Estimated by a model fitted to DFT

With estimated r2SCAN+rVV10, we obtain for Pm-3m CsHgF3(110) on top of P-4m2 InGaP2(100) [zincblende (110)] a work of separation of 1.33 J/m².

Calculations on P6_3/mmc NiAs(10-11) on top of Cmc2_1 MoP2(010) with estimated r2SCAN+rVV10 yield a work of separation of 1.95 J/m².

Calculations on Fddd TiGe2(111) on P4mm PbTiO3(100) with estimated r2SCAN+rVV10 (remark: this method failed a lab check: work of separation) yield a work of separation of 0.69 J/m².

Calculations on R-3c LaCuO3(01-12) on top of Cm AlGa3N4(010) [wurtzite (11-20)] with estimated r2SCAN+rVV10 (remark: this method failed a lab check: work of separation) yield a work of separation of 3.05 J/m².

Calculations on the Pd(111)/TaSi2(10−11) interface with estimated r2SCAN+rVV10 (remark: this method has passed no lab check, and failed one on pairs that react) yield a work of separation of 4.27 J/m².

Calculations on Im-3m Fe(110) on P63/mmc CuScO2(10-10) with estimated r2SCAN+rVV10 (remark: this method failed a lab check: work of separation) yield a work of separation of 1.87 J/m².

Calculations on P6/mmm NbB2(10-11) on top of P4/nmm PrOCl(001) with estimated r2SCAN+rVV10 (remark: this method failed a lab check: work of separation) yield a work of separation of 0.45 J/m².

Calculations on the Ca(001)/HfSi2(101) interface with estimated r2SCAN+rVV10 (remark: this method has passed no lab check, and failed one on pairs that react) yield a work of separation of 1.85 J/m².